Ba2Br5Tl (I4/mcm) by ML-r2SCAN+rVV10 -> minimal lattice thermal conductivity (k_min) 0.305 W/mK
Al3Ga6Fe4Ir (Cmcm) by ML-r²SCAN (remark: probably metallic, and in good metals electrons carry most of the heat) -> minimal lattice thermal conductivity (k_min) 1.08 W/mK